Machine-learning estimates, not calculations

[ML-estimated hybrid DFT (HSE06)] tetragonal ZrO2, Au_i diffusion, 3+ charge state: migration barrier = 2.36 eV
[estimated DFT (r2SCAN)] rutile SnO2, Nb_i diffusion, 5+ charge state: migration barrier = 1.14 eV
[ML-hybrid DFT (HSE06)] zinc-blende SiC, Pt–Mg defect pair (Pt_Si–Mg_C): binding energy (> 0 is attractive) for Fermi energy at the valence band edge = 1.76 eV
[ML-hybrid DFT (HSE06)] sinoite (Si2N2O), Ti–Te defect pair (Ti_Si–Te_N) (remark: shallow levels aren't counted): ε(1+/2+) − E_v = 0.61 eV
[ML-estimated hybrid DFT (HSE06)] monoclinic HfO2, Na–Be defect pair (Na_i–Be_i) (remark: shallow levels aren't counted): E_c − ε(1+/3+) = 1.61 eV
[estimated hybrid DFT (HSE06)] cubic BN in No. 216, N–Y defect pair (N_i–Y_B) (remark: shallow levels aren't counted): E_c − ε(1−/0) = 2.7 eV
[ML-hybrid DFT (HSE06)] alpha-quartz SiO2, Li–Al defect pair (Li_Si–Al_Si): binding energy (> 0 is attractive) for Fermi energy at the conduction band edge = -2.41 eV
[ML-estimated hybrid DFT (HSE06)] GaN, Na–In defect pair (Na_Ga–In_Ga) (remark: shallow levels aren't counted): ε(1−/0) − E_v = 0.62 eV